Ga16 Os7 Zr6 (space group Fm-3m) by ML-r2SCAN -> formation energy per atom including spin-orbit coupling -0.42 eV atom⁻¹